Properties predicted by machine learning

[ML-r²SCAN] GeRuV₂ (space group F4̄3m, no. 216) (remark: probably metallic, and in good metals electrons carry most of the heat): κL,min = 1.19 W m-1 K-1
[ML-r2SCAN+rVV10] melt-quenched amorphous Ge₂₄.₆Si₈.₅Hf₅.₄O₃₀.₈N₃₀.₈ (remark: a learned potential made the glass): average cation CN = 4.42
[ML-r²SCAN] La3ScMg4 (space group P4/mmm): ρ × λ (worst axis) = 37.4 ×10⁻¹⁶ Ω m²
[ML-r²SCAN] Si₆Ti₂V (space group C222, no. 21): ρλ product along the best axis = 14.5 ×10⁻¹⁶ Ω m²
[ML-r2SCAN+rVV10] C₁₁H₁₁NiNO₇ (space group P1̄, no. 2): E_CB2 − E_CB1 = 0.19 eV
[ML-r²SCAN] AuEr₂Ru (space group P4/mmm, no. 123): 11 component of the elastic stiffness tensor in Voigt notation = 181 GPa
[ML-r²SCAN] BCo₂Pt₄Zr₂ (space group I4/mmm, no. 139) (remark: probably metallic, and in good metals electrons carry most of the heat): κL,min = 0.85 W m-1 K-1
[ML-r²SCAN] Au₂Ta (space group Cmmm, no. 65): imaginary part of the interband dielectric function at 0.75 eV = 34.2
[ML-r²SCAN] As₃FeH₃O₉Sc (space group C2/c, no. 15): E_ZPE = 105 meV per atom
[ML-r2SCAN+U] Cu₁₆O₃₂TaY₇ (space group P4/mbm, no. 127): imaginary part of the interband dielectric function at 2 eV = 4.13
[ML-r²SCAN] ordered Nb₀.₅Ta₀.₅Pd₃ (space group P4/mmm, no. 123) (remark: probably metallic, and in good metals electrons carry most of the heat): κL,min = 0.92 W m-1 K-1
[ML-r²SCAN] H₃KSr (space group R3̄m, no. 166): Debye temp. (from avg. phonon frequency) = 913 K
[ML-r2SCAN+rVV10] melt-quenched amorphous Sr-Zr-B-O (cation ratio Sr:Zr:B = 40:40:20) (remark: a learned potential made the glass): bond length averaged over all bonds = 2.264 Å
[ML-r²SCAN] Al₃Rh₆SnV₃Zn₃ (space group Amm2, no. 38): μ_0M_s = 0.013 T
[ML-r2SCAN shifted to the HSE06 gap] Ag₂Cl₈Pt (space group Cmmm, no. 65): direct optical absorption onset E_onset at 1 μm⁻¹ = 1.74 eV
[ML-r²SCAN] Cs3NdMo3O12 (space group Pnma): 12 component of the elastic stiffness tensor in Voigt notation = 18 GPa